These calculated values have been blurred a little, so none is exact

With approximate HSE06, we obtain for Ru on interstitial sites carrying total charge 0 in ZnTe in F-43m (zinc-blende, unpaired electrons: 2) (remark: The search reached its limit of time before it had tried every likely hop, so a lower path is likelier than usual) a long-range migration barrier (in all three dimensions) of 1.21 eV.
Calculations on Ge atom at an interstitial site in charge state +4 in AlN in P63mc (wurtzite) with approximate HSE06 (remark: In r2SCAN a form with the displaced host atom further from the guest, or the host further rearranged, lies up to 0.5 eV below the lowest compact form) yield an energy barrier for diffusion (excluding formation) (within the (0 0 1) plane) of 2.86 eV.
With approximate r2SCAN, we obtain for the Pt interstitial [+2] in SiC in P63mc (4H) a migration enthalpy (within the (0 0 1) plane) of 1.77 eV.
Calculations on the +1 state of mobile interstitial Br in zinc-blende GaAs with approximate r2SCAN yield a diffusion barrier (in all three dimensions) of 1.15 eV.
With approximate HSE06, we obtain for vacancy-mediated Se_As (V_As partner) carrying total charge +2 in InGaAs2 in P-4m2 (ordered zinc-blende) (remark: The guest and the vacancy have formal charges of one sign, so they may repel, and be kept together only by the definition) a diffusion barrier (within the (0 0 1) plane) of 2.4 eV.
With approximate HSE06, we obtain for S_O bound to a nearest-neighbour O vacancy with charge 0 in garnet Y3Al5O12 (remark: At the highest saddle the closed shell isn't the lowest electronic state) a migration enthalpy (along [1 -1 -1]) of 4.08 eV.
Calculations on Sn migration by the interstitial mechanism in YF3 in Pnma (orthorhombic, charge 0) with approximate r2SCAN yield a migration barrier (along [0 1 0]) of 0.82 eV.
With approximate HSE06, we obtain for the -2 state of diffusing S interstitials in Si3N4 (β-phase) a migration barrier (along [0 0 1]) of 0.35 eV.